Formula, Method, Remark, ΔE_form [eV/atom]
amorphous Si78Sr22 oxide, ML-r2SCAN meta-GGA, a learned potential made the glass, -3.0
amorphous As33Ge8Sb15Te32Se12, ML-r2SCAN+D3, a learned potential made the glass, 0.0
amorphous Ge26Si40Te34, ML-r2SCAN+D3, a learned potential made the glass, 0.0
"amorphous GeTaAlOxNy (Ge:Ta:Al = 43:41:16, O:N = 76:24)", ML-r2SCAN meta-GGA, a learned potential made the glass, -2.1